Machine-learning estimates for materials that may not exist (not simulated directly).

Formula  Space group  Theory  Permittivity at 633 nm (ε1)
orthorhombic Mg$_3$Ge$_2$  #63  ML-DFT (r2SCAN)  10.3
tetragonal Mg$_2$Ni$_3$Nb  #123  ML-DFT (r2SCAN)  -6.6
Sr2PdCu3Sn4  P-4m2  ML-DFT (r2SCAN)  -9.0
BaCoBi  C2/m  ML-r2SCAN+rVV10  4.3
Y8Pt4S3  R-3m  ML-DFT (r2SCAN)  -1.4
tetragonal Re$_{11}$CuZnAl$_3$  #119  ML-DFT (r2SCAN)  10.2
tetragonal Bi$_3$GaNi$_{12}$  #123  ML-DFT (r2SCAN)  -11.2
ZrTi5Ge3  C2/m  ML-DFT (r2SCAN)  4.0
trigonal Al$_3$MgY$_6$  #143  ML-DFT (r2SCAN)  -2.4
cubic GaAg$_7$  #225  ML-DFT (r2SCAN)  -20.4
orthorhombic Al$_4$CoFe$_3$  #65  ML-DFT (r2SCAN)  0.7
rhombohedral Ni$_4$Mn$_{12}$C$_3$N  #166  ML-DFT (r2SCAN)  3.4